# A fitted model's guesses for known or invented materials (not calculations)

ML-DFT-HSE06 run on orthorhombic Mn2SiS4(010) surface [No. 62], from the bulk band edges finished: valence band maximum below the vacuum level = 6.20 eV
ML-DFT-r2SCAN run on orthorhombic CaSc2O4(010) surface [No. 63], from the bulk band edges finished: valence band maximum below the vacuum level = 5.61 eV